Crystal, Symmetry, Case, Method, Remark, Result
InAlS2, Cm, "S and In on each other's sites, charge: 0", ML-r²SCAN, -, swap energy ΔE_swap for two nearby atoms 2.95 eV
CuGaSeTe, Cc, (31-2) surface, ML-r²SCAN, -, valence band maximum below the vacuum level 5.02 eV
monoclinic LiNi(SO4)F·2H2O, P21/m, -, ML-r2SCAN+U and HSE06, -, high-frequency dielectric constant 2.43
amorphous N0.7Hf0.3O2.35/GaN insulator-semiconductor interface, -, -, ML-r2SCAN with hybrid band edges, a learned potential made the glass; this method failed a lab check, ΔEc (N0.7Hf0.3O2.35 relative to GaN) 2.23 eV